These calculated values have been blurred a little, so none is exact

polar orthorhombic HfO$_{2}$ in Pca2$_{1}$, no. 29, substitutional C on the O site complexed with substitutional C on the O site by approximate HSE06 (remark: a level of C_O–C_O may be missing) -> transition level (-4/-2) above E$_{v}$ 4.77 eV